Estimates for ideal, clean interfaces

Crystal & Theory & Remark & Ideal work of separation [J/m^2] \\
\hline
rhombohedral NaHF$_2$(01$\bar{1}$2)/orthorhombic PbBr$_2$(001) interface & surrogate r2SCAN+rVV10 & - & 0.28 \\
Pnma Co2Si(101) on P63/mmc Mg(0001) & surrogate r2SCAN+rVV10 & - & 2.82 \\
cubic MgAu(100)/hexagonal Cd(10$\bar{1}$0) interface & surrogate r2SCAN+rVV10 & - & 1.69 \\
tetragonal TaTe$_4$(100)/CrB-type TaB(010) interface & surrogate r2SCAN+rVV10 & - & 3.12 \\
monoclinic Ni$_5$Ge$_3$(100)/orthorhombic BaTiO$_3$(100) interface & surrogate r2SCAN+rVV10 & this method failed a lab check: work of separation & 1.54 \\
orthorhombic RuB$_2$(110)/cubic ZnSe(110) interface & surrogate r2SCAN+rVV10 & this method failed a lab check: work of separation & 1.33 \\
tetragonal TiAl$_3$(001)/fcc Ag(111) interface & surrogate r2SCAN+rVV10 & - & 2.48 \\
Pm-3m HoTl(111) on Pm-3m MgPd(111) & surrogate r2SCAN+rVV10 & - & 2.63 \\
hexagonal Ru(10$\bar{1}$0)/orthorhombic AlGaN$_2$(100) [wurtzite (11-20)] interface & surrogate r2SCAN+rVV10 & this method failed a lab check: work of separation & 2.63 \\
tetragonal TiAl$_3$(001)/cubic Yb(100) interface & surrogate r2SCAN+rVV10 & - & 2.25 \\
Fd-3m YPt2(110) on P4/mmm FePt(001) & surrogate r2SCAN+rVV10 & - & 3.56 \\
P6/mmm SrPd5(10-10) on P63/mmc Cd(10-10) & surrogate r2SCAN+rVV10 & - & 3.08 \\